Take the ML-estimated E_g of Rb2HgBr2Cl2 to be 3.1 electronvolts.

BeSb2 is characterized by a room-temperature ML-estimated energy gap of 0.93 electron-volts.